In place of calculations or measurements, all entries below give a machine-learned model's estimate of what the named method would yield. Some random noise has been added.

ML-estimated r2SCAN segregation energy (negative when the best interface site is more stable than a site inside the semiconductor) for an interstitial H atom at an interface site in the Yb/Si(110) stack (remark: an idealized interface): -1.7 eV.
For the Ir(111)/GeO2(0001) (quartz structure) interface with F at 0.85 monolayer coverage (remark: not checked against measurements), ML-estimated r2SCAN gives the work of separation (relaxed, with the impurity staying on whichever surface gives the lower energy) as about 0.0 J/m2.
Method: ML-estimated r2SCAN; property: interfacial work of separation; structure: an overlayer of Bi(0001) on ZrO2(101) (tetragonal zirconia structure) with 1.0e15 atoms/cm² of Si at the buried interface (remark: not checked against measurements); value: 0.3 J/m2.
In the ML-estimated r2SCAN+rVV10 description of Cu(001) bonded to V2C(111) (ζ-Fe2N structure) with O at a dose of 1.3e15 cm^-2 in between (remark: this method has passed no lab check, and failed one on pairs that react), the separation energy per unit area (after relaxation, impurity kept on the side that minimizes the energy) is 1.4 J/m2.
As for the Na_i defect placed at the La-on-Ge(111) interface (remark: an idealized interface), the bulk-to-interface segregation energy with ML-estimated r2SCAN comes out at -1.3 eV.
The ML-estimated r2SCAN number for the segregation energy of the amorphous La2O3/Si(001) heterointerface hosting a single Pt interstitial (remark: an idealized interface; a learned potential made the glass) is about -0.32 eV.
ML-estimated r2SCAN+rVV10 predicts the interfacial work of separation (both surfaces relaxed, impurity retained by the one that binds it more strongly) for Ir(111) in contact with rutile-type RuO2(101) across an interface containing 13.4 O atoms per square nanometre (remark: this method has passed no lab check, and failed one on pairs that react) to be 1.01 J/m2.
The value we adopt for the ML-estimated r2SCAN bulk-to-interface transfer energy (dopant energy at the best interface site minus that in the semiconductor) of a substitutional Bi atom at the junction of Nb4N5 and Si(001) (remark: an idealized interface) is -1.0 eV.
Property: dopant segregation energy (best interface site relative to the semiconductor interior, negative if the interface is preferred); system: interstitial Ru at the junction of NiSi and Ge(111) (remark: an idealized interface); ML-estimated r2SCAN value: about -2.1 eV.
Note on vanadium at an interstitial site added to a complex of one vacancy and one N on adjoining lattice sites in germanium: interstitial trapping energy (energy before capture minus energy after, neutral charge states throughout) with ML-estimated HSE06 is 4.3 eV.
Here the defect binding energy (pair and separate parts all uncharged, positive means bound) for the nearest-neighbour pair of the C_N substitutional defect and the Fe_Ga substitutional defect in wurtzite GaN is given by ML-estimated HSE06 as 1.3 eV.
According to ML-estimated r2SCAN+rVV10, the interfacial work of separation (both surfaces relaxed, impurity retained by the one that binds it more strongly) for the interface between Ta(110) and HfO2(110) (polar orthorhombic hafnia structure) containing 12.3 S atoms per square nanometre (remark: this method failed a lab check: a work of adhesion's change between two substrates) equals 0.77 J/m².
For the 1NN complex of an interstitial Ta atom with Ta at an interstitial site in Ge, the ML-estimated HSE06 neutral-pair binding energy (positive when the pair is more stable than its separate neutral parts) is 1.7 eV.
For the defect-pair binding energy for a pair of adjacent defects in SiGe, ordered as zinc blende (the real alloy is random) comprising the N_Ge substitutional defect and the La_Si substitutional defect (remark: all defects neutral), the ML-estimated HSE06 value is 4.0 eV.
